Q: What does ML-r2SCAN give for Pd$_{3}$CaSe$_{4}$ [I$\bar{4}$3m] (remark: probably metallic, and in good metals electrons carry most of the heat)?
A: The minimum lattice contribution to the thermal conductivity is 0.50 W/(m K).

Q: What does ML-r2SCAN give for Nb$_{2}$GdK$_{2}$O$_{7}$ [I4/mmm]?
A: The optical reflectivity R at 550 nm is 8 %.

Task: estimate the ML-r2SCAN result for SnAl$_{6}$Y$_{5}$Sr$_{6}$ [R$\bar{3}$m].
Answer: Fermi velocity v$_{F}$ (rms) 2.5 ×10⁵ m/s

Q: What does ML-r2SCAN+U give for FeGaF₆ [R3̄]?
A: The vibrational free energy F$_{vib}$ at T = 298 K is 27 meV per atom.